Learned estimates of DFT results for known or invented materials (not calculations)

Calculations on C9H4GeHf2O4 (P21/c) with ML-r2SCAN+rVV10 yield an electron effective mass of 3.1 m_e. With ML-r2SCAN+rVV10, we obtain for C2H6F3NOSi (No. 14) an electron effective mass of 1.13 m_e.